Surrogate-model predictions

| formula | symmetry | system | method | remark | result |
|---|---|---|---|---|---|
| α-Al2O3 | - | Sn-on-Al substitution in the first coordination shell of Ge at a site normally held by Al | ML-estimated HSE06 | - | binding energy (positive if they attract) (Fermi level at the valence band's top) -0.45 eV |
| zinc-blende CdTe | - | Mn(i) in charge state +2 | ML-estimated r2SCAN | - | energy barrier for diffusion (excluding formation) 0.56 eV |
| α-quartz GeO2 | - | Sc on Ge's site next to interstitial Cl | ML-estimated HSE06 | - | pair binding energy for a Fermi level at mid-gap 1.67 eV |
| HfO2 | - | interstitial Te atom, q = +2, monoclinic | ML-r2SCAN | - | migration barrier 2.47 eV |
| bixbyite Sc2O3 | - | Fe_Sc + V_Sc complex in charge state -3 | ML-estimated r2SCAN | - | long-range migration barrier 2.29 eV |
| β-Ga2O3 | C2/m | single B atom replacing Ga directly beside substitutional B on the Ga site | ML-estimated HSE06 | shallow levels aren't counted | +2/+1 charge-state transition energy above the VBM 0.53 eV |
| baddeleyite (ZrO2) | - | Li substituting for Zr next to a Fe interstitial | ML-HSE06 | shallow levels aren't counted | transition level for -1/-2 relative to the VBM 3.2 eV |
| 4H-SiC | P63mc | one Ag atom in place of a host Si atom and a single Al atom replacing C side by side | ML-predicted HSE06 | shallow levels aren't counted | ε(+2/+1) referenced to the valence band edge 0.3 eV |
| diamond cubic Si | - | complex of copper on the silicon site and interstitial sodium | surrogate HSE06 | - | complex binding energy, Cu_Si(-1) + Na_i(+1) → Cu_Si–Na_i(0) 0.76 eV |
| α-BeO | - | Hf_Be-Cu_i complex | estimated HSE06 | shallow levels aren't counted | +3/+1 level, VBM-referenced 5.15 eV |
| HfZrO4 | Pc | Cu_i defect with W occupying one Zr site as its nearest neighbour, an ordered alloy | estimated HSE06 | - | binding energy (positive if they attract) (Fermi level at the conduction band's bottom) 0.66 eV |
| cubic BAs | F-43m | Ga_B-V_As complex | ML-estimated HSE06 | - | charge-neutral pair binding energy 1.65 eV |
| YOF | R-3m | hafnium migration by the interstitial mechanism, rhombohedral, charge +2 | ML-estimated r2SCAN | - | migration barrier 1.8 eV |
| α-quartz SiO2 | - | nearest-neighbour pair of one Zr atom in place of a host Si atom and a single Se atom replacing O | ML-predicted HSE06 | shallow levels aren't counted | transition level below conduction band (-1/-2) 0.51 eV |
| hexagonal La2O3 | - | Al on La's site next to interstitial Fe | ML-predicted HSE06 | - | neutral-state association energy 0.65 eV |
| zinc-blende GaP | F-43m | La_Ga-Ta_Ga complex | surrogate HSE06 | - | binding energy, neutral complex from neutral partners 0.18 eV |
| GaN | P63mc | +2 state of the interstitial Zr atom, wurtzite | surrogate r2SCAN | - | long-range migration barrier 1.9 eV |
| rutile SnO2 | - | nearest-neighbour pair of interstitial F and a single N atom replacing O | ML-predicted HSE06 | shallow levels aren't counted | transition level below conduction band (+1/-1) 1.35 eV |
| HfSiO4 | I41/amd | titanium on the hafnium site beside gallium replacing a hafnium atom | surrogate HSE06 | - | equilibrium binding energy at the valence band's top 0.03 eV |
| zinc-blende GaSb | F-43m | B_Ga-Li_i pair | ML-HSE06 | - | pair binding energy for a Fermi level at mid-gap -0.09 eV |
| h-BN | - | C on N's site next to interstitial K | estimated HSE06 | - | binding energy (Fermi level at the valence band's top) 0.28 eV |
| ZnO | - | interstitial Br carrying total charge +3, wurtzite | estimated r2SCAN | - | rate-limiting migration barrier 0.95 eV |
| Si2N2O | - | diffusing Ga interstitials with charge -1, orthorhombic | ML-estimated HSE06 | - | migration barrier 0.7 eV |
| anatase (TiO2) | - | Lu on Ti's site next to interstitial Ni | estimated HSE06 | - | reaction energy gain for Lu_Ti(-1) + Ni_i(+1) → Lu_Ti–Ni_i(0) 0.14 eV |